Machine-learning estimates

With ML-r2SCAN, we obtain for MgCa2(SbO4)2 in P21/c, monoclinic (300 K) a C_V/V of 2.4 MJ/(m³ K).
Calculations on SrBiAlTiO6 in R3, rhombohedral (300 K) with ML-r2SCAN yield a C_V/V of 2.8 MJ/(m³ K).